Estimated by a model fitted to DFT

A complex of carbon in place of one oxygen atom and tungsten substituting for hafnium in monoclinic HfO2 was studied in surrogate HSE06 (remark: shallow levels aren't counted), where its +8/+6 level relative to the VBM equals 1.33 eV.